Approximate values from a learned model for real and hypothetical materials

tetragonal ordered MgSe<sub>0.5</sub>S<sub>0.5</sub> (P-4m2) by ML-DD-r2SCANH with spin-orbit coupling -> excess of the least direct gap over the band gap by DD-r2SCANH 0.003 eV